| Crystal | Space group | Method | Remark | Result |
|---|---|---|---|---|
| V$_{2}$C (111) with a CuPd (110) overlayer | - | ML-r2SCAN+rVV10 | this method failed a lab check | interface separation energy 3.55 J m⁻² |
| a-C$_{33}$S$_{31}$Te$_{36}$ | - | ML-r2SCAN+rVV10 | a learned potential made the glass | mass density ρ$_{m}$ 3.90 g/cm^3 |
| Mg$_{3}$AsTe$_{3}$ | P6$_{3}$/m, #176 | ML-r2SCAN+rVV10 | without LO-TO splitting | maximum zone-center phonon frequency (no LO-TO splitting) 292 cm^-1 |
| YCo$_{3}$/4H-SiC (0001) interface | - | ML-DFT-r2SCAN | - | interface energy per unit area 1.63 J m⁻² |